Estimates from a network trained on simulations (not simulated directly).

With ML-r2SCAN, we obtain for an isolated Mn solute atom in fcc cobalt a heat of solution from its element of 0.11 eV.
Calculations on a dilute Sb solute in Ta (space group Im-3m) with ML-r2SCAN yield a heat of solution from its element of -0.46 eV.
Calculations on an isolated Ge solute atom in calcium (space group Fm$\bar{3}$m) with ML-r2SCAN yield a heat of solution from its element of -1.01 eV.
With ML-r2SCAN, we obtain for an isolated Nb solute atom in molybdenum (space group P4$_{1}$32) a heat of solution from its element of -0.20 eV.
Calculations on an isolated Ru solute atom in copper with ML-r2SCAN yield a heat of solution from its element of 1.06 eV.
With ML-r2SCAN, we obtain for an isolated Ni solute atom in titanium (space group P6$_{3}$/mmc) a heat of solution from its element of 0.26 eV.